La3WO4Se3 (Amm2) by ML-r²SCAN => Δn 0.347
B1 O3 P1 Sr3 (P63/mmc, #194) by ML-HSE => Δn 0.077
Ag3 Br1 Cr1 O4 (P4/nmm, #129) by ML-HSE => Δn 0.035
Be1 P4 Si2 Zn1 (I-4, #82) by ML-HSE => Δn 0.010